| Compound | Space group | System | Method | Result |
|---|---|---|---|---|
| SrNi2Ga2 (0001) | P63mc | - | ML-RPBE | adsorption energy of OH calculated with the RPBE functional -1.8 eV |
| BaTi(InO3)2 (10-14) | R-3 | - | an ML model of the study of adsorption in HSE06+D4 (starting from r2SCAN's structures) | E_ads(H) from HSE06+D4 -0.2 eV |
| Th3Fe3Sn4 (110) | I-43d | - | ML-RPBE | nitrogen adsorption energy calculated with the RPBE functional -1.6 eV |
| Ni2ZrGe (100) | Cmcm | - | an ML model of the study of adsorption in HSE06+D4 (starting from r2SCAN's structures) | E_ads(H) from HSE06+D4 -1.1 eV |
| Y3In4Al7 (112) | C2/m | - | an ML model of the study of adsorption in HSE06 (starting from r2SCAN's structures) | energy of adsorption of CO from the Heyd–Scuseria–Ernzerhof (HSE06) functional -1.0 eV |
| SrCu (0001) | P63/mmc | - | ML-RPBE | sulfur adsorption energy calculated with the RPBE functional -2.4 eV |
| SrIrAl3 (101) | Imma | - | ML-RPBE | hydrogen adsorption energy calculated with the RPBE functional -0.5 eV |
| HfZr4N4 (310) | I4/m | - | an ML model of the study of adsorption in HSE06+D4 (starting from r2SCAN's structures) | E_ads(H) from HSE06+D4 -0.9 eV |
| La4GeS2 (010) | Cmcm | - | an ML model of the study of adsorption in HSE06 (starting from r2SCAN's structures) | E_ad of H using HSE06 -1.0 eV |
| Sc3Sr5N8 | R-3m | (01-12) surface | an ML model of the study of adsorption in HSE06 (starting from r2SCAN's structures) | E_ad of H using HSE06 -1.9 eV |
| YN | F-43m | (111) surface | an ML model of the study of adsorption in HSE06 (starting from r2SCAN's structures) | E_ad of H using HSE06 -1.1 eV |
| Mg2ZrIr3 | P-3m1 | (02-21) surface | an ML model of the study of adsorption in HSE06+D4 (starting from r2SCAN's structures) | energy of adsorption of OH from the D4-corrected HSE06 hybrid functional -1.4 eV |